Estimates for ideal, clean interfaces

Formula & Method & Remark & Interface separation energy [J/m2] \\
\hline
Im-3m Cr(111) on F-43m BeSe(110) & ML-predicted r2SCAN+rVV10 & this method failed a lab check: work of separation & 1.25 \\